Learned estimates of DFT results for materials that may not exist (not simulated directly).

formula	space group	method	remark	highest phonon wavenumber at q = 0 (without LO–TO splitting) [1/cm]
CdSiSbP	Cc	ML-r2SCAN meta-GGA	without LO-TO splitting	450
BaNbF₆	R-3m	ML-r2SCAN meta-GGA	without LO-TO splitting	597
Mg₂HgTe₃	Pca2₁	ML-HSEsol	without LO-TO splitting	271
Ca₂HgFeSi₄O₁₂	C2	ML-r2SCAN+U	without LO-TO splitting	1045
Ce₂HSe₂F	P-6m2	ML-r2SCAN meta-GGA	without LO-TO splitting	932
LiHfTl3I6Cl6	P64	ML-r2SCAN+rVV10	without LO-TO splitting	329
V₆In₂FeGeO₂₁	P-3c1	ML-r2SCAN+U	without LO-TO splitting	992
C₂₀H₁₂MnAs₂O₄	C2/c	ML-r2SCAN+rVV10	without LO-TO splitting	3204
Ba₂CuMoO₆	C2/m	ML-r2SCAN+U	without LO-TO splitting	806
Sr₂O₃	P2₁/c	ML-r2SCAN meta-GGA	without LO-TO splitting	788
Sc2GaO4	R3m	ML-r2SCAN meta-GGA	without LO-TO splitting	676
Li₆CrF₈	I4/mmm	ML-r2SCAN+U	without LO-TO splitting	552